{"formula": "AlCo2Zr", "sg": "#123", "case": "(101) slab", "xc": "ML-DFT (r2SCAN)", "electron work function [eV]": 3.78}
{"formula": "HgIn2O4", "sg": "Pnma", "xc": "ML-hybrid DFT (HSE06)", "E_f [eV atom⁻¹]": -1.18}